Properties predicted by machine learning for real and hypothetical materials:

[ML-r2SCAN meta-GGA] Ni2PdRh2Au (space group Cmcm): interband ε2 (5 eV) = 4.9
[ML-r2SCAN meta-GGA] Hf2Pt9Pd (space group P4/mmm): interband ε2 (5 eV) = 9
[ML-r2SCAN meta-GGA] Zn2Cu3IrRh11 (space group I4mm): interband ε2 (5 eV) = 5.1
[ML-r2SCAN meta-GGA] SrRu2Mg3 (space group C2/m): interband ε2 (5 eV) = 3.7
[ML-r2SCAN meta-GGA] YLa2Ag6 (space group C2/m): interband ε2 (5 eV) = 6.0
[ML-r2SCAN meta-GGA] Sc3CoRh2 (space group P4/mmm): interband ε2 (5 eV) = 13
[ML-r2SCAN meta-GGA] TaRh3Ge3 (space group Ia-3d): interband ε2 (5 eV) = 11
[ML-r2SCAN meta-GGA] La2ScPdGa (space group Cmmm): interband ε2 (5 eV) = 7.1
[ML-r2SCAN meta-GGA] ScNi4GeBi (space group I4/mmm): interband ε2 (5 eV) = 8.3
[ML-r2SCAN+rVV10] Ba2ZnAs (space group Amm2): interband ε2 (5 eV) = 5.7
[ML-r2SCAN meta-GGA] Co4MoCr5 (space group P4/mmm): interband ε2 (5 eV) = 9
[ML-r2SCAN meta-GGA] ScLa2InO (space group P4/mmm): interband ε2 (5 eV) = 6.4
[ML-r2SCAN meta-GGA] Zr4Be3Cu3B4N4 (space group R-3m): interband ε2 (5 eV) = 7.1
[ML-r2SCAN meta-GGA] Ta4CrSi (space group P4/mcc): interband ε2 (5 eV) = 12
[ML-r2SCAN meta-GGA] HfZr2Ge2 (space group P4/mbm): interband ε2 (5 eV) = 11
[ML-r2SCAN meta-GGA] Pu4HfSi12Mo6Ir6 (space group P-6m2): interband ε2 (5 eV) = 11
[ML-r2SCAN meta-GGA] Sc8Pd2Bi (space group C2/m): interband ε2 (5 eV) = 7.4
[ML-r2SCAN meta-GGA] ZrMn2Nb8SnC (space group P-6m2): interband ε2 (5 eV) = 12
[ML-r2SCAN meta-GGA] LaAg3Li (space group I4mm): interband ε2 (5 eV) = 5.1
[ML-r2SCAN meta-GGA] Pd5InGe (space group P4/mmm): interband ε2 (5 eV) = 5.3
[ML-r2SCAN meta-GGA] Ba3RhAg2 (space group Cmmm): interband ε2 (5 eV) = 3.5
[ML-r2SCAN+rVV10] Tl2PtSe3 (space group Immm): interband ε2 (5 eV) = 8.4
[ML-r2SCAN meta-GGA] Gd2RuCoP2O2 (space group P-4m2): interband ε2 (5 eV) = 5.6
[ML-r2SCAN+rVV10] CaNbIn2Sn2Te6 (space group Pnma): interband ε2 (5 eV) = 8.1
[ML-r2SCAN meta-GGA] Mg3Ru2Sn (space group P4/mmm): interband ε2 (5 eV) = 6.9
[ML-r2SCAN meta-GGA] SrLi4Zn3In2Si (space group P-3m1): interband ε2 (5 eV) = 4.1
[ML-r2SCAN+rVV10] La4Pt (space group Pm-3m): interband ε2 (5 eV) = 5.3
[ML-r2SCAN meta-GGA] Nb2Ta3Mo (space group Imma): interband ε2 (5 eV) = 20
[ML-r2SCAN meta-GGA] SnMg5Ag2 (space group Immm): interband ε2 (5 eV) = 1.9
[ML-r2SCAN meta-GGA] Hf4Cd3 (space group P6/mmm): interband ε2 (5 eV) = 7.0
[ML-r2SCAN meta-GGA] Sc5Al5P2Ir5Rh3 (space group F-43m): interband ε2 (5 eV) = 12
[ML-r2SCAN meta-GGA] LuTaAsO (space group Cm): interband ε2 (5 eV) = 8.0